Learned estimates of DFT results for possibly hypothetical materials

With ML-r2SCAN, we obtain for Mn2Al10Fe2CuPd5 in I4mm, tetragonal a C_abs/V of a small sphere in water (700–1350 nm) of 6.2 μm²/μm³. With ML-r²SCAN+rVV10, we obtain for CaMg3I8 in R3, rhombohedral a B of 16 GPa. With ML-r2SCAN, we obtain for Ca2AgIn5 in I4/mmm, tetragonal an interband contribution to ε_2 at 1.25 eV of 44. Calculations on HfInCuSi3MoPd in I4/mmm, tetragonal with ML-r2SCAN yield a stiffness coefficient c11 of 271 GPa. With ML-HSE06, we obtain for KMgSiCl3I2 in Pna21, orthorhombic a mean atomic volume of 35 Å3/atom. With ML-r²SCAN+rVV10, we obtain for La6Ce3Te2Se in C2/m, monoclinic an ω_p,min of 1.4 eV. Calculations on BeIn2S4 in I-42m, tetragonal with ML-r2SCAN yield a Debye characteristic temperature from the first moment of the phonon spectrum of 477 K. Calculations on GeP2 (germanium diphosphide) in Pnma, orthorhombic with ML-r²SCAN+rVV10 yield a zero-point vibrational energy of 48 meV/atom. Calculations on FrAlPo2Te3Ir in P-1, triclinic with ML-r²SCAN+rVV10 shifted to the HSE06 gap yield a refractive index at 589 nm of 3.8. With ML-r2SCAN, we obtain for Sr2CuO2Cl in R-3m, rhombohedral a θ_Debye of 267 K. With ML-r2SCAN, we obtain for ZrCdTeAs in P4/nmm, tetragonal an interband contribution to ε_2 at 3 eV of 14. Calculations on PtCu2Rb8 in C2/m, monoclinic with ML-r2SCAN yield a binding energy per atom relative to free atoms (SOC included) of 1.8 eV per atom.